Surrogate-model predictions.

[ML-DFT (r2SCAN)] AuCoFeZr in I-4m2, tetragonal: 650 nm reflectance = 56 %
[ML-DFT (r2SCAN)] Au4Ge2Y in Cmmm, orthorhombic: 650 nm reflectance = 57 %
[ML-DFT (r2SCAN)] Au4C4Zr in I4/m, tetragonal: 650 nm reflectance = 50 %
[ML-DFT (r2SCAN)] V5TcIr4 in P4/mmm: 650 nm reflectance = 61 %
[ML-DFT (r2SCAN)] AlFeIrSiY in P-31c, trigonal: 650 nm reflectance = 53 %
[ML-DFT (r2SCAN)] CoPt5Y4 in P4/mmm, tetragonal: 650 nm reflectance = 56 %
[ML-DFT (r2SCAN)] Ba3Ni3Sn8 in Immm, orthorhombic: 650 nm reflectance = 55 %
[ML-DFT (r2SCAN)] MoPd4Pt5 in P4/mmm, tetragonal: 650 nm reflectance = 75 %